Estimated by a model fitted to DFT

Calculations on the interstitial N atom with charge 0 in BAs (zinc-blende) with surrogate r2SCAN yield a rate-limiting migration barrier of 1.36 eV.

Calculations on substitutional Se on the O sublattice diffusing with a O vacancy [-2] in polar orthorhombic HfO2 with ML-predicted r2SCAN yield an activation energy for migration of 3.37 eV.

Calculations on interstitial vanadium diffusion in rutile titania in P4$_{2}$/mnm (+3 charge state) with ML-predicted r2SCAN yield a migration barrier of 1.02 eV.

With estimated r2SCAN, we obtain for Mn_i(+2) in CdTe in F-43m (zinc-blende) a rate-limiting migration barrier of 0.56 eV.

With ML-r2SCAN, we obtain for interstitially diffusing Hf in the +1 charge state in SiC (4H) an energy barrier for diffusion (excluding formation) of 2.16 eV.

Calculations on vacancy-mediated Te diffusion in Al2O3 in R-3c (corundum, on O's site, paired with a vacancy of O, charge +2) with surrogate r2SCAN yield an activation energy for migration of 3.1 eV.

With estimated HSE06, we obtain for the S interstitial with charge 0 in zircon, ZrSiO4 an energy barrier for diffusion (excluding formation) of 0.52 eV.